Machine-learning estimates, not calculations

Q: What does ML-predicted r2SCAN give for Ca(C) diffusing via V(C) [0] in SiC (3C)?
A: The migration barrier is 5.35 eV.